# Properties predicted by machine learning for known or invented materials (not calculations)

With ML-r2SCAN+U, we obtain for Li4Pa3VCr4O16 in C2 a μ_0M_s of 0.206 T.
Calculations on monoclinic La15NO15Se4S8F in Pm, no. 6 with ML-r²SCAN yield a Young's modulus E of 92 GPa.